Machine-learning estimates, not calculations

NbAs (103)/Sr₃BiN (100) by ML-estimated r2SCAN+rVV10 (remark: this method failed a lab check: work of separation) -> work of separation 1.3 J/m²
TaN (10-10) [P-62m]/FeAs₂ (010) by ML-estimated r2SCAN+rVV10 (remark: this method failed a lab check: work of separation) -> work of separation 3.32 J/m²